These calculated values have been blurred a little, so none is exact.

Within approximate HSE06, the change in the band offsets of In₀.₂₅Ga₀.₇₅As relative to GaAs for Sb substituting for As at the In₀.₂₅Ga₀.₇₅As/GaAs(001) heterointerface (2D concentration of 1.56×10¹⁴ atoms per cm²) comes to 0.0 eV.
Modelling Sn in place of Ge or Si at the interface of Si0.5Ge0.5 on Si(110) (1.19×10¹⁴ per cm²) (remark: the alloy is an ordered stand-in) with approximate HSE06, one finds that the band offset shift (Si₀.₅Ge₀.₅ − Si) is about 0.00 eV.
Estimated band offset shift (GaAs − Ge) for interstitial O at the GaAs/Ge(001) interface (2D concentration of 0.78×10¹⁴ atoms per cm²) (remark: a nearly equal site gives another shift) (approximate r2SCAN): 0.04 eV.
What does approximate HSE06 give for the change in the band offsets of Al₀.₅Ga₀.₅As relative to GaAs of the In-for-Al or In-for-Ga substitution at the heterointerface of Al₀.₅Ga₀.₅As on (001)-oriented GaAs (2D concentration of 1.56×10¹⁴ atoms per cm²)? 0.00 eV.
Modelling the Zn-for-Ga or Zn-for-In substitution at the heterointerface of In₀.₂₅Ga₀.₇₅N on (0001)-oriented GaN (2D concentration of 2.85×10¹⁴ atoms per cm²) with approximate HSE06, one finds that the change in the band offsets of In₀.₂₅Ga₀.₇₅N relative to GaN is about 0.16 eV.
Note on Sn substituting for Ge or Si at the interface of Ge grown on Si₀.₂₅Ge₀.₇₅(001) (2D concentration of 1.59×10¹⁴ atoms per cm²) (remark: the alloy is an ordered stand-in): change in the band offsets of Ge relative to Si₀.₂₅Ge₀.₇₅ with approximate r2SCAN is about 0.00 eV.
We report the approximate HSE06 change in the band offsets of AlAs relative to GaAs for Sb substituting for As at the AlAs/GaAs(001) heterointerface (2D concentration of 1.56×10¹⁴ atoms per cm²) as 0.01 eV.
The approximate HSE06 data give the change in the band offsets of In₀.₂₅Ga₀.₇₅As relative to GaAs for Sc in place of Ga or In at the interface of In0.25Ga0.75As on GaAs(001) (1.56×10¹⁴ per cm²) as about 0.0 eV.
The short answer is that the approximate r2SCAN band offset shift (GaP − Si) for N in place of Si at the interface of GaP on Si(001) (1.69×10¹⁴ per cm²) (remark: another sort of site lies lower) is -0.02 eV.
